None of the values below was calculated or measured; each is a machine-learned estimate of what the named method would yield. Some random noise has been added.

Entry for C substituting for Ge where C$_{49}$-TiSi$_{2}$ meets Ge (110) (remark: an idealized interface): surrogate r²SCAN segregation energy (dopant energy at the best interface site minus that inside the semiconductor) = -1.52 eV.
We report the surrogate r²SCAN solute segregation energy (energy with the dopant at its preferred interface site less that with it in the semiconductor) for a single B atom replacing Si at the Si (001) face beneath a layer of Sc$_{2}$Pt (remark: an idealized interface) as -1.5 eV.
Within the surrogate r²SCAN approximation, the best-site segregation energy for Mg on a host lattice site placed at the Zr (hcp)-on-Ge (001) interface (remark: an idealized interface) takes the value -2.1 eV.
With the surrogate r²SCAN functional, the segregation energy (final minus initial energy as the dopant leaves the semiconductor interior for the best interface site) for a single N interstitial at the TaGe$_{2}$/Si (001) interface (remark: an idealized interface) works out to about -2.1 eV.
Checked the surrogate r²SCAN bulk-to-interface segregation energy for an interface between CoSi and Si (111) containing a single Mo interstitial (remark: an idealized interface) and got -2.2 eV.
Note that the surrogate r²SCAN segregation energy per atom (most stable interface position minus a position inside the semiconductor) for a substitutional Al atom at an interface site in the WGe$_{2}$/Si (111) stack (remark: an idealized interface) is -1.42 eV.
In the case of an interface between Cd and SiGe (110) containing one Fe atom in an interstitial position (remark: an idealized interface), the segregation energy per dopant atom from surrogate r²SCAN is -0.9 eV.
As for Zn on a host lattice site at an interface site in the V$_{5}$Si$_{3}$ (relaxed from COD 1539602)/SiGe (110) stack (remark: an idealized interface), the dopant segregation energy with surrogate r²SCAN comes out at -0.97 eV.
In this work, the segregation energy per atom (most stable interface position minus a position inside the semiconductor) for Cu at an interstitial site at the interface of Ni on SiGe (110) (remark: an idealized interface) at the surrogate r²SCAN level is about -1.8 eV.
Applied to Mo at an interstitial site at the boundary between Si (001) and a film of Sb (remark: an idealized interface), surrogate r²SCAN gives the segregation energy (minimum dopant energy over interface sites minus its energy within the semiconductor) as about -0.2 eV.
Surrogate r²SCAN segregation energy per atom (most stable interface position minus a position inside the semiconductor) for substitutional As where NiGe meets Si (111) (remark: an idealized interface): about -0.54 eV.
